1. β-Ga1.75Y0.25O3/β-AlGaO3 heterostructure, (−201) orientation, at the in-plane lattice constant of β-Ga2O3: an ML model of a dielectric-dependent hybrid+SOC (remark: this method failed a lab check) conduction band step from β-Y0.25Ga1.75O3 to β-AlGaO3 0.60 eV
2. C12H8N6O2S2 [P-1]: ML-r2SCAN+rVV10 formation energy from the elements 0.02 eV/atom
3. Mn [P42/mnm], (1 0 0) face: ML-DFT (PBEsol) work function Φ 4.47 eV
4. Ca4Al6O13 [I-43m], interstitial Se, in the growth that favours it most: ML-r2SCAN with HSE06 band edges (remark: further charges may be stable) E_form (E_F at midgap) 2.49 eV